Surrogate-model predictions for materials that may not exist (not calculations).

According to ML-r2SCAN+rVV10, non-crystalline Ba45Se30Te25 (remark: a learned potential made the glass) has a formation energy E_f of -1.60 eV per atom.